Estimates for ideal, clean interfaces

the interface between gallium (010) and rock salt-type titanium nitride (110) was studied in estimated r2SCAN+rVV10 (remark: this method has passed no lab check, and failed one on pairs that react), where its reversible work per unit area to separate the interface into two free surfaces equals 2.27 J/m^2. a film of cubic nickel monoaluminide (110) on cubic trimolybdenum silicide (110) was studied in estimated r2SCAN+rVV10, where its work per unit area to separate the interface into two free surfaces equals 4.31 J/m^2. I41/amd MoB(001) on Cmcm CrB(111) was studied in estimated r2SCAN+rVV10, where its work per unit area to separate the interface into two free surfaces equals 4.79 J/m^2. Pnnm CaCl2(010) on R-3m NaRhO2(10-14) was studied in estimated r2SCAN+rVV10, where its work per unit area to separate the interface into two free surfaces equals 0.79 J/m^2. a film of orthorhombic iridium monosilicide (010) on hexagonal Nb4AlC3 (0001) was studied in estimated r2SCAN+rVV10, where its work per unit area to separate the interface into two free surfaces equals 4.83 J/m^2. a film of tetragonal barium molybdate (101) on palmierite-type Ba3P2O8 (01-15) was studied in estimated r2SCAN+rVV10, where its work per unit area to separate the interface into two free surfaces equals 0.71 J/m^2. a film of hexagonal Hf3Al3C5 (0001) on trigonal SrMg2N2 (0001) was studied in estimated r2SCAN+rVV10 (remark: this method failed a lab check: work of separation), where its work per unit area to separate the interface into two free surfaces equals 1.3 J/m^2. Within estimated r2SCAN+rVV10, Fm-3m Co2FeAl(111) on P-421m BaS3(100) (remark: this method failed a lab check: work of separation) is found to have a work per unit area to separate the interface into two free surfaces of 2.92 J/m^2. Within estimated r2SCAN+rVV10, a film of tetragonal Zr3Te (110) on L10 NbIr (100) is found to have a work per unit area to separate the interface into two free surfaces of 5.75 J/m^2. Within estimated r2SCAN+rVV10, a film of hexagonal magnesium (10-10) on orthorhombic copper antimony disulfide (001) (remark: this method failed a lab check: work of separation) is found to have a work per unit area to separate the interface into two free surfaces of 1.14 J/m^2. the interface between nickel (001) and germanium dioxide (0001) (quartz type) was studied in estimated r2SCAN+rVV10 (remark: this method failed a lab check: a work of adhesion's change between two substrates), where its reversible work per unit area to separate the interface into two free surfaces equals 0.63 J/m^2. P6/mmm AlB2(0001) on P-1 CaGe2O5(010) was studied in estimated r2SCAN+rVV10 (remark: this method failed a lab check: work of separation), where its work per unit area to separate the interface into two free surfaces equals 1.06 J/m^2. a film of cubic NiMnSb (110) on cubic barium telluride (100) was studied in estimated r2SCAN+rVV10 (remark: this method failed a lab check: work of separation), where its work per unit area to separate the interface into two free surfaces equals 0.71 J/m^2. Within estimated r2SCAN+rVV10, R-3m KHoS2(10-11) on R-3c Al2O3(11-23) is found to have a work per unit area to separate the interface into two free surfaces of 1.05 J/m^2. a film of hexagonal vanadium diboride (10-11) on hexagonal hafnium diboride (10-11) was studied in estimated r2SCAN+rVV10, where its work per unit area to separate the interface into two free surfaces equals 3.27 J/m^2. Within estimated r2SCAN+rVV10, Pm-3m Ba3SnO(110) on Fm-3m LiBr(110) (remark: this method failed a lab check: work of separation) is found to have a work per unit area to separate the interface into two free surfaces of 0.43 J/m^2. Within estimated r2SCAN+rVV10, a film of rhombohedral RbNdSe2 (10-14) on fluorite calcium fluoride (110) is found to have a work per unit area to separate the interface into two free surfaces of 0.54 J/m^2. Within estimated r2SCAN+rVV10, the interface between potassium (110) and zircon-type yttrium orthovanadate (100) (remark: this method failed a lab check: a work of adhesion's change between two substrates) is found to have a reversible work per unit area to separate the interface into two free surfaces of 0.71 J/m^2. Within estimated r2SCAN+rVV10, a film of rhombohedral Ti5Al2C3 (0001) on rhombohedral molybdenum diboride (10-14) is found to have a work per unit area to separate the interface into two free surfaces of 4.78 J/m^2. P-62m SrP(10-10) on Pm-3m BaSnO3(100) was studied in estimated r2SCAN+rVV10, where its work per unit area to separate the interface into two free surfaces equals 2.1 J/m^2. a film of hexagonal hafnium (10-11) on orthorhombic barium zinc fluoride (010) was studied in estimated r2SCAN+rVV10 (remark: this method failed a lab check: work of separation), where its work per unit area to separate the interface into two free surfaces equals 1.17 J/m^2. a film of rhombohedral Ti5Al2C3 (0001) on CsCl-type NdCd (100) was studied in estimated r2SCAN+rVV10, where its work per unit area to separate the interface into two free surfaces equals 2.86 J/m^2. Im-3m Ra(110) on P63/mmc Ho(0001) was studied in estimated r2SCAN+rVV10, where its work per unit area to separate the interface into two free surfaces equals 1.23 J/m^2. a film of pyrite-type copper disulfide (100) on tetragonal Ga2AsP (100) [zincblende (110)] was studied in estimated r2SCAN+rVV10 (remark: this method failed a lab check: work of separation), where its work per unit area to separate the interface into two free surfaces equals 0.7 J/m^2.